Surrogate-model predictions

P6/mmm MgB2(10-11) on Pm-3m MgAg(111); estimated r²SCAN+rVV10; work of separation W_sep: 1.76 J/m2
Pm-3m VRh3(100) on P-6m2 MoP(0001); estimated r²SCAN+rVV10; work of separation W_sep: 5.85 J/m2